{"formula": "YBa2TeO3F5", "sg": "P21/m", "xc": "ML-DFT-HSE06", "Δn": 0.09}
{"formula": "Pd5In4Nb5Sc6Zr2", "sg": "I4/mmm", "xc": "ML-DFT-r2SCAN", "reflectivity at 650 nm [%]": 56}
{"formula": "Cu7Sn3P3Pd6Rh6", "sg": "Pm", "xc": "ML-DFT-r2SCAN", "Im ε_inter at ħω = 0.5 eV": 62}
{"formula": "amorphous B30Fe42Ti28", "xc": "ML-DFT-r2SCAN", "remark": "a learned potential made the glass", "mean coordination number (MCN)": 12}
{"formula": "TiGaSr2O6", "sg": "Cmcm", "xc": "ML-DFT-r2SCAN", "vibrational free energy at 50 K [meV per atom]": 54}
{"formula": "yttrium dialuminide", "sg": "I4/mmm", "case": "(110)-oriented surface", "xc": "ML-DFT-r2SCAN", "scalar surface stress ½ Tr f (positive if tensile) [N/m]": 1.2}
{"formula": "Y4In5Ge2", "sg": "P2/m", "xc": "ML-DFT-r2SCAN", "lowest bare plasma energy over all polarisations [eV]": 3.0}
{"formula": "PrSBr", "sg": "P-1", "xc": "ML-r2SCAN+rVV10 shifted to the HSE06 gap", "photon energy at which the direct absorption coefficient reaches 10 μm⁻¹ [eV]": 4.2}
{"formula": "Zn4AgNi2", "sg": "R-3m", "xc": "ML-DFT-r2SCAN", "400–700 nm absorption cross section per volume of a sphere in water in the small-particle limit [μm²/μm³]": 20}
{"formula": "PtBi8Ge7O28", "sg": "P1", "xc": "ML-DFT-r2SCAN", "net magnetization [μB per atom]": 0.00}
{"formula": "EuFe6Si2Pd", "sg": "P63/mmc", "xc": "ML-DFT-r2SCAN", "ρλ [×10⁻¹⁶ Ω m²]": 17}
{"formula": "GePt4", "sg": "Cmmm", "xc": "ML-DFT-r2SCAN", "Poisson coefficient": 0.38}
{"formula": "LiCl", "sg": "Pnma", "xc": "ML-r2SCAN+rVV10", "volumetric mass density [g/cm3]": 2.0}
{"formula": "thallium hexachloroplatinate", "sg": "Fm-3m", "case": "(100)-oriented surface", "xc": "ML-r2SCAN+rVV10", "scalar surface stress ½ Tr f (positive if tensile) [N/m]": 0.2}
{"formula": "Zr24Na11N36", "sg": "Cm", "xc": "ML-DFT-r2SCAN", "volumetric mass density [g/cm3]": 5.2}
{"formula": "GeMoO4", "sg": "Imma", "xc": "ML-r2SCAN+U shifted to the HSE06 gap", "refractive index at 589 nm for light polarized along c": 2.3}